Estimates from a network trained on simulations for known or invented materials (not first-principles results).

ML-r2SCAN+U predicts that BaMoF5 [P212121] (remark: without LO-TO splitting) has a highest-frequency Γ mode without LO–TO splitting of 570 cm⁻¹.
ML-r2SCAN predicts that Cs2O6P2Sr [No. 139] has an enthalpy of formation of -2.58 eV/atom.